Machine-learning estimates, not calculations

With ML-estimated r²SCAN+rVV10, we obtain for P63/mmc Ho(10-10) on Pm-3m LiTl(110) a work per unit area to separate the interface into two free surfaces of 1.75 J/m2.
Calculations on I4/mcm CuAl2(211) on Cmcm SnSe(010) with ML-estimated r²SCAN+rVV10 (remark: this method failed a lab check: work of separation) yield a work per unit area to separate the interface into two free surfaces of 0.84 J/m2.